These calculated values have been blurred a little, so none is exact.

With the approximate r2SCAN functional, the pairing energy for (Mg<sub>Ti</sub>-V<sub>O</sub>)<sup>0</sup> from Mg<sub>Ti</sub><sup>2-</sup> + V<sub>O</sub><sup>2+</sup> (isolated defects minus complex) for the Mg–vacancy complex (Mg<sub>Ti</sub>–V<sub>O</sub>) in anatase titania works out to about 0.74 eV.
In this work, the pairing energy for (Ag<sub>Cd</sub>-Cl<sub>Te</sub>)<sup>0</sup> from Ag<sub>Cd</sub><sup>-</sup> + Cl<sub>Te</sub><sup>+</sup> (isolated defects minus complex) for the Ag–Cl complex (Ag<sub>Cd</sub>–Cl<sub>Te</sub>) in cadmium(II) telluride at the approximate HSE06 level is 0.9 eV.
[approximate HSE06] The pairing energy for (Be<sub>Ga</sub>-Mn<sub>Ga</sub>)<sup>2-</sup> from Be<sub>Ga</sub><sup>-</sup> + Mn<sub>Ga</sub><sup>-</sup> (isolated defects minus complex) for the Be–Mn complex (Be<sub>Ga</sub>–Mn<sub>Ga</sub>) in gallium(III) nitride is -0.36 eV.
Modelling Al on Si's site next to N on O's site in HfSiO4 (I41/amd) with approximate PBE0, one finds that the pairing energy for (Al<sub>Si</sub>-N<sub>O</sub>)<sup>2-</sup> from Al<sub>Si</sub><sup>-</sup> + N<sub>O</sub><sup>-</sup> (isolated defects minus complex) is -1.0 eV.
The approximate HSE06 prediction for the pairing energy for (S<sub>As</sub>-Si<sub>As</sub>)<sup>0</sup> from S<sub>As</sub><sup>+</sup> + Si<sub>As</sub><sup>-</sup> (isolated defects minus complex) of S on As's site next to Si on As's site in zinc-blende GaAs (F-43m) is about 0.1 eV.
According to approximate PBE0, the pairing energy for (Zn<sub>Al</sub>-Zr<sub>Al</sub>)<sup>+</sup> from Zn<sub>Al</sub><sup>0</sup> + Zr<sub>Al</sub><sup>+</sup> (isolated defects minus complex) for the Zn–Zr complex (Zn<sub>Al</sub>–Zr<sub>Al</sub>) in aluminium nitride equals -0.11 eV.
Within the approximate r2SCAN approximation, the pairing energy for (Ge<sub>Si</sub>-V<sub>O</sub>)<sup>2-</sup> from Ge<sub>Si</sub><sup>-</sup> + V<sub>O</sub><sup>-</sup> (isolated defects minus complex) for Ge on Si's site next to a vacancy of O in α-quartz SiO2 (P3221) (remark: the host may rearrange around Ge_Si–v_O(-2)) takes the value 1.96 eV.
For the B–C complex (B<sub>Ga</sub>–C<sub>N</sub>) in gallium(III) nitride, approximate HSE06 gives the pairing energy for (B<sub>Ga</sub>-C<sub>N</sub>)<sup>0</sup> from B<sub>Ga</sub><sup>0</sup> + C<sub>N</sub><sup>0</sup> (isolated defects minus complex) as 0.4 eV.
Result for the N–vacancy complex (N<sub>O</sub>–V<sub>Mg</sub>) in magnesia (remark: N_O–v_Mg(+5) may not be converged; N_O–v_Mg can rearrange into a lower defect; N_O(+4) may not be converged), approximate PBE0 level, pairing energy for (N<sub>O</sub>-V<sub>Mg</sub>)<sup>5+</sup> from N<sub>O</sub><sup>4+</sup> + V<sub>Mg</sub><sup>+</sup> (isolated defects minus complex): 5.40 eV.
Turning to Ti on Hf's site next to a vacancy of O in monoclinic HfO2 (P21/c), the approximate HSE06 pairing energy for (Ti<sub>Hf</sub>-V<sub>O</sub>)<sup>-</sup> from Ti<sub>Hf</sub><sup>-</sup> + V<sub>O</sub><sup>0</sup> (isolated defects minus complex) amounts to -0.2 eV.
System: Ge on Si's site next to a vacancy of N in β-Si3N4 (P63/m); functional: approximate HSE06; pairing energy for E<sub>F</sub> at the VBM (isolated defects minus complex): about 0.29 eV.
System: the C–vacancy complex (C<sub>As</sub>–V<sub>As</sub>) in zincblende boron monoarsenide (remark: C_As–v_As(0) can rearrange into a lower defect; v_As(0) can rearrange into a lower defect); functional: approximate HSE06; pairing energy for E<sub>F</sub> at midgap (isolated defects minus complex): about 1.06 eV.
Going by approximate HSE06, the pairing energy for (F<sub>O</sub>-V<sub>O</sub>)<sup>3+</sup> from F<sub>O</sub><sup>+</sup> + V<sub>O</sub><sup>2+</sup> (isolated defects minus complex) for the F–vacancy complex (F<sub>O</sub>–V<sub>O</sub>) in cubic yttrium(III) oxide should be -0.7 eV.
Property: pairing energy for (Sc<sub>Zr</sub>-Ta<sub>Zr</sub>)<sup>-</sup> from Sc<sub>Zr</sub><sup>-</sup> + Ta<sub>Zr</sub><sup>0</sup> (isolated defects minus complex); system: the Sc–Ta complex (Sc<sub>Zr</sub>–Ta<sub>Zr</sub>) in m-zirconium oxide; approximate r2SCAN value: 0.11 eV.
Approximate PBE0 predicts the pairing energy for (Hf<sub>Al</sub>-Li<sub>Al</sub>)<sup>+</sup> from Hf<sub>Al</sub><sup>+</sup> + Li<sub>Al</sub><sup>0</sup> (isolated defects minus complex) for the Hf–Li complex (Hf<sub>Al</sub>–Li<sub>Al</sub>) in aluminium nitride to be 0.68 eV.
For B on Mg's site next to Ti on Mg's site in MgO (Fm-3m) (remark: B_Mg–Ti_Mg can rearrange into a lower defect), approximate HSE06 gives the pairing energy for (B<sub>Mg</sub>-Ti<sub>Mg</sub>)<sup>0</sup> from B<sub>Mg</sub><sup>0</sup> + Ti<sub>Mg</sub><sup>0</sup> (isolated defects minus complex) as -0.52 eV.
Our approximate r2SCAN estimate of the pairing energy for (N<sub>O</sub>-Ta<sub>Hf</sub>)<sup>3-</sup> from N<sub>O</sub><sup>-</sup> + Ta<sub>Hf</sub><sup>2-</sup> (isolated defects minus complex) for the N–Ta complex (N<sub>O</sub>–Ta<sub>Hf</sub>) in hafnium dioxide (#29) (remark: some electrons of N_O–Ta_Hf(-3) may be the host's own) is about 0.6 eV.
